# Machine-learning estimates for real and hypothetical materials (not calculations)

When MnAl9FePtAu3 (space group P4/nmm) is calculated with ML-r2SCAN, the figure of merit ρλ along the optimal transport axis is 13.7 ×10⁻¹⁶ Ω m².

We ran ML-r²SCAN shifted to the HSE06 gap on rhombohedral ScZn3N3 (space group R-3m) and found that its ideal solar cell efficiency for a 0.5 μm thick absorber with direct absorption only is 21.8 %.

When monoclinic ReZnBa2O6 (space group P2_1/c) is calculated with ML-r2SCAN, the DFT+SOC formation energy is -2.42 eV atom⁻¹.

When orthorhombic PdNi2La2 (space group Immm) is calculated with ML-r2SCAN, the figure of merit ρλ along the optimal transport axis is 12.1 ×10⁻¹⁶ Ω m².

When orthorhombic C3H7NS (space group P2_12_12_1) is calculated with ML-r2SCAN, the electron polaron effective mass is 4.8 m_e.

When ZrMg2Ag (space group F-43m) is calculated with ML-r2SCAN, the interband ε2 at 0.75 eV is 19.0.

We ran ML-r2SCAN on Ag3Au3Ni2 (space group Pmmm) and found that its largest principal plasma frequency is 5.77 eV.

When monoclinic YK3Cl6 (space group P2_1/c) is calculated with ML-r²SCAN+rVV10, the estimated volumetric deformation potential of the energy gap is 0.13 eV.

When Ba(110) on Ni2B(112) (CuAl2 structure) is calculated with ML-r²SCAN+rVV10, the vertical distance across the interface is 1.97 Å.

When trigonal ReAg36S18Se17 (space group P3m1) is calculated with ML-r²SCAN+rVV10, the largest atom-resolved magnetic moment is 1.09 μ_B.

When Sr2Au4SnSb3 (space group P-3m1) is calculated with ML-r2SCAN, the interband ε2 at 2 eV is 18.7.

We ran ML-r²SCAN+rVV10 on ZrSi2(010) on top of TiSe(10-10) and found that its shortest film–substrate distance is 2.53 Å.

We ran ML-r2SCAN on hexagonal Pt5Sr (space group P6/mmm) and found that its vibrational contribution to the free energy at 1000 K is -488 meV atom⁻¹.

We ran ML-HSE06 on the tetragonal BeHg3Se4(110) surface (space group I-42m) (from the bulk band edges) and found that its conduction band minimum below the vacuum level is 5.12 eV.

We ran ML-HSE06 with spin–orbit coupling on Zn0.3125Cd0.6875S/Ge on GaP(001) and found that its estimated energy gap of Ge is 0.636 eV.

We ran ML-r2SCAN on trigonal AgInZn5La3 (space group P3m1) and found that its cohesive energy of the solid is 2.86 eV atom⁻¹.

We ran ML-r2SCAN on trigonal ZrInRbF6 (space group P-31c) and found that its estimated direct band gap with SOC is 4.11 eV.

When Ca(H2SO4)2(HSO4)2 (space group P21/c) is calculated with ML-r²SCAN+rVV10, the estimated smallest direct band-gap energy Eg,dir is 6.87 eV.

When ferroelectric orthorhombic HfO2(100) covered by Mo3Ga(111) is calculated with ML-r²SCAN+rVV10 with HSE06 band edges (remark: this method failed a lab check), the p-type SBH is 4.30 eV.

We ran ML-r2SCAN on triclinic Sc2La4O9 (space group P1) (at T = 300 K) and found that its median vg (heat carriers) is 2.83 km/s.

We ran ML-r²SCAN with HSE06 band edges on a vacant La site in monoclinic LaSr2SbO6 (space group P2_1/c) (at the defect's most favorable μ limit) (remark: further charges may be stable) and found that its formation energy at the VBM for charge state 0 is 4.30 eV.

We ran ML-r²SCAN+rVV10 shifted to the HSE06 gap on tetragonal NpTl2Se2Cl2 (space group I4/mmm) and found that its refractive-index anisotropy at 589 nm is 0.249.

When tetragonal Ru2AlSb2 (space group I4/mmm) is calculated with ML-r2SCAN, the CIE 1976 lightness is 73.3.

When rhombohedral PdMn3O8 (space group R-3m) (at T = 300 K) is calculated with ML-r²SCAN+U+rVV10, the percentage of lattice thermal conductivity from wave-like tunnelling is 0.3.

We ran ML-r²SCAN shifted to the HSE06 gap on monoclinic IrSbS (space group P2_1/c) and found that its ideal solar cell efficiency for a 0.5 μm thick absorber with direct absorption only is 15.4 %.

When Se10H9PO6Zn (space group P-1) is calculated with ML-r²SCAN+rVV10, the shear wave velocity is 1.53 km/s.

When the monoclinic NiNb2Ge2(11-1) surface (space group C2/m) is calculated with ML-r2SCAN, the tensile surface stress τ averaged over in-plane directions is 2.61 N/m.

We ran ML-r2SCAN on hexagonal PbTiHfN (space group P-6m2) and found that its ρ_calc is 11.3 g/cm³.

When cubic BN(110) on top of CaSO4(010), lattice match 4 is calculated with ML-r²SCAN+rVV10, the shortest film–substrate distance is 1.79 Å.

When monoclinic V2BiSbO8 (space group C2) is calculated with ML-r2SCAN, the amorphous limit of the lattice thermal conductivity is 0.684 W/(m·K).

When monoclinic DyOHS (space group P2_1/m) is calculated with ML-r2SCAN, the DOS effective mass md* of the conduction band is 1.61 m_e.

We ran ML-HSE06 with spin–orbit coupling on the interface of In0.1875Ga0.8125As0.3125Sb0.6875 with AlSb, coherently strained to (001)-oriented GaSb and found that its estimated energy gap of In0.1875Ga0.8125As0.3125Sb0.6875 is 0.292 eV.